Within ML-r2SCAN+rVV10 and r2SCAN, RbGeSe3 (space group P-1) is found to have an electron polaron mass of 0.96 m_e.
BiAsTe3 (space group Fdd2) was studied in ML-r2SCAN+rVV10 and r2SCAN, where its electron polaron mass equals 0.162 m_e.
Within ML-r2SCAN+rVV10 and r2SCAN, ordered WSe0.5S1.5 (space group P-6m2) is found to have an electron polaron mass of 0.50 m_e.
Within ML-DFT-r2SCAN, CaSr2B6O12 (space group R-3c) is found to have an electron polaron mass of 1.00 m_e.
Tl2Po3Se2O13 (space group P21/c) was studied in ML-DFT-r2SCAN, where its electron polaron mass equals 2.51 m_e.
AlLiSiS4 (space group I-4) was studied in ML-r2SCAN+rVV10 and r2SCAN, where its electron polaron mass equals 0.83 m_e.
HgHfTeO2 (space group Cm) was studied in ML-r2SCAN+rVV10 and r2SCAN, where its electron polaron mass equals 0.51 m_e.
Ga7ScO12 (space group P-1) was studied in ML-DFT-r2SCAN, where its electron polaron mass equals 0.387 m_e.
Within ML-DFT-r2SCAN, SmSbO4 (samarium orthoantimonate) (space group P21/c) is found to have an electron polaron mass of 0.67 m_e.
Au2Sc3SrNa6S8 (space group F222) was studied in ML-r2SCAN+rVV10 and r2SCAN, where its electron polaron mass equals 1.61 m_e.
Cd4TlCs3F12 (space group P-1) was studied in ML-DFT-r2SCAN, where its electron polaron mass equals 2.03 m_e.
Within ML-DFT-r2SCAN, RbHo3Al2CdSiS11 (space group C2221) is found to have an electron polaron mass of 1.94 m_e.
Within ML-DFT-r2SCAN, Li2SO4 (space group Pnma) is found to have an electron polaron mass of 1.16 m_e.
LaSCl (lanthanum sulfide chloride) (space group Pnma) was studied in ML-r2SCAN+rVV10 and r2SCAN, where its electron polaron mass equals 1.39 m_e.
La3PrS6 (space group I212121) was studied in ML-DFT-r2SCAN, where its electron polaron mass equals 1.03 m_e.
Al2CaTeS6 (space group Cc) was studied in ML-DFT-r2SCAN, where its electron polaron mass equals 2.38 m_e.
Within ML-DFT-r2SCAN, Al2BaSiO6 (space group Cc) is found to have an electron polaron mass of 0.88 m_e.
Cs3SbSe4 (space group R3c) was studied in ML-r2SCAN+rVV10 and r2SCAN, where its electron polaron mass equals 1.46 m_e.
Within ML-DFT-r2SCAN, CdDyRbSe3 (space group Cc) is found to have an electron polaron mass of 0.53 m_e.
Within ML-DFT-r2SCAN, AlRa2F7 (space group C2/c) is found to have an electron polaron mass of 1.43 m_e.
Y5Na5S6O4 (space group R-3m) was studied in ML-DFT-r2SCAN, where its electron polaron mass equals 1.81 m_e.
Within ML-DFT-r2SCAN, Ir2ZnSe4 (space group Fd-3m) is found to have an electron polaron mass of 0.296 m_e.
Within ML-DFT-r2SCAN, Sr7GeAl6O18 (space group R-3) is found to have an electron polaron mass of 0.81 m_e.
Within ML-r2SCAN+rVV10 and r2SCAN, ZnCdK2As2 (space group R-3) is found to have an electron polaron mass of 0.103 m_e.